Output of a DFT surrogate for materials that may not exist

Na₃YSi₂O₇ (#194) by ML-r2SCAN+SOC => r²SCAN energy gap with spin-orbit interaction 3.92 eV
MgZn₂O₃ (#36) by ML-r2SCAN+SOC => r²SCAN energy gap with spin-orbit interaction 2.21 eV
C₁₂H₂₁ClO₃Mn₂ (#2) by ML-r2SCAN+SOC => r²SCAN energy gap with spin-orbit interaction 3.40 eV
KAg(NO₃)₂ (#14) by ML-r2SCAN+SOC => r²SCAN energy gap with spin-orbit interaction 2.81 eV
H₁₈C₂₄IO₅F₉ (#2) by ML-r2SCAN+SOC => r²SCAN energy gap with spin-orbit interaction 3.12 eV
KAgSeBr₆ (#9) by ML-r2SCAN+SOC => r²SCAN energy gap with spin-orbit interaction 1.62 eV
NaBi₂VO₆ (#9) by ML-r2SCAN+SOC => r²SCAN energy gap with spin-orbit interaction 2.91 eV
ZnIn10Sn2Se20 (P21) by ML-r2SCAN+SOC => r²SCAN energy gap with spin-orbit interaction 1.03 eV
NaV₃Te₄O₁₆ (#11) by ML-r2SCAN+SOC => r²SCAN energy gap with spin-orbit interaction 2.25 eV
AgTlCaH₆ (#4) by ML-r2SCAN+SOC => r²SCAN energy gap with spin-orbit interaction 1.65 eV
AgCsBeF₄ (#173) by ML-r2SCAN+SOC => r²SCAN energy gap with spin-orbit interaction 3.53 eV
CsAuS6 (P-1) by ML-r2SCAN+SOC => r²SCAN energy gap with spin-orbit interaction 1.42 eV
C₈H₈Cl₂Tl₂OSTe (#2) by ML-r2SCAN+SOC => r²SCAN energy gap with spin-orbit interaction 2.21 eV
AgInTeSe (#24) by ML-r2SCAN+SOC => r²SCAN energy gap with spin-orbit interaction 0.37 eV
Al₄BiSb₃ (#121) by ML-r2SCAN+SOC => r²SCAN energy gap with spin-orbit interaction 0.96 eV
Sr₄GaTaO₈ (#2) by ML-r2SCAN+SOC => r²SCAN energy gap with spin-orbit interaction 4.25 eV